Calculated results with some random noise added

We ran approximate HSE06 on Mg occupying one Al site adjacent to substitutional N on the O site in theta-Al2O3 (space group C2/m) and found that its transition level above valence band (0/-1) is 1.94 eV.
When a complex of substitutional Sc on the Hf sublattice and the O vacancy in ferroelectric orthorhombic HfO2 is calculated with approximate HSE06, the (-1/-3) level measured from the valence band maximum is 5.62 eV.
We ran approximate HSE06 on the Si vacancy in 4H-SiC (space group P63mc) (remark: v_Si can rearrange into a lower defect) and found that its ε(-1/-2) referenced to the valence band edge is 2.53 eV.
When F on O's site next to Y on Hf's site in Hf0.5Zr0.5O2 in hafnia's polar orthorhombic form, with Hf and Zr in alternate (001) planes is calculated with approximate HSE06, the transition level above valence band (0/-2) is 5.31 eV.
We ran approximate HSE06 on substitutional N on the O site and Mg occupying one Zn site side by side in crystalline InGaZnO4, with Ga and Zn ordered in rows (remark: Mg_Zn–N_O(+4) has rearranged away from the named sites; Mg_Zn–N_O(+4) may not be converged) and found that its +4/0 ionization level above the VBM is 1.22 eV.